compound  symmetry  system  theory  remark  result
monoclinic Nb2Se3(10-1) on cubic RuGe(100)  -  -  ML-r2SCAN+rVV10 with HSE06 band edges  this method failed a lab check  n-type SBH 0.4 eV
Ir3UMg4Ba4O24  P1, triclinic  -  ML-DFT (r2SCAN)  without LO-TO splitting  highest phonon wavenumber at q = 0 (without LO–TO splitting) 834 cm-1
Al3Li2AsS4  P2, monoclinic  (100) surface plane  an ML model of the study of adsorption in HSE06 (starting from r2SCAN+rVV10's structures)  -  adsorption energy E_ads of CO calculated with the HSE06 hybrid functional -0.3 eV
LaZn5/AlN(0001) contact  -  -  ML-r2SCAN with HSE06 band edges  this method failed a lab check  n-type SBH 2.2 eV
amorphous SiSbTeSe (atomic ratio Si:Sb:Te:Se = 7:15:31:47)  -  -  ML-r2SCAN+D3  a learned potential made the glass  predicted electronic band gap ignoring tail states 1.2 eV
cubic LaH2(111) on tetragonal BiOBr(001)  -  -  ML-r2SCAN+rVV10  this method failed a lab check  ideal work of separation 0.6 J/m^2
Lu3SmK9Cs3Sb8  Pccm, orthorhombic  -  ML-r2SCAN and r2SCAN+rVV10  -  electronic contribution to the dielectric constant 5.7
Hf2TeS3  C2/m, monoclinic  at 300 K  ML-DFT (r2SCAN)  -  κ_L (isotopically pure) 5 W/mK
CaB2C6  Cccm, orthorhombic  -  ML-r2SCAN, quasi-harmonic to first order  -  r2SCAN-calculated average linear thermal expansivity at T = 300 K 4 ppm/°C
Tl2Sb6Pt2S7O13  Fd-3m, cubic  -  ML-DFT (r2SCAN)  -  formation energy per atom -1.0 eV atom⁻¹
Co4MnSi3  Amm2, orthorhombic  (100) surface plane  ML-DFT (r2SCAN)  -  COOH adsorption energy (r2SCAN) -1.5 eV
Cu5Sb4Te5  Imm2  -  ML-hybrid DFT (HSE06)  -  predicted band gap 0.0 eV